According to ML-DFT (r2SCAN), Ca2IrO6Sc in C2 has an electrical resistivity at 300 K of 97 uOhm cm.
According to ML-PBEsol+SOC, Y2KGa2 in I41/amd has an electrical resistivity at 300 K of 112 uOhm cm.
At the ML model of a dielectric-dependent hybrid+SOC level, the junction between PbHfO3 and AgNbO3 (substrate: BaSn0.25Ti0.75O3(001)) (remark: this method failed a lab check) shows a CBO (second layer relative to the first layer) of -0.93 eV.
At the ML-r²SCAN+rVV10 level, glassy Sb–B–Se–S (29 at.% Sb, 14 at.% B, 54 at.% Se and 3 at.% S) (remark: a learned potential made the glass) shows a ΔEf of -0.25 eV/atom.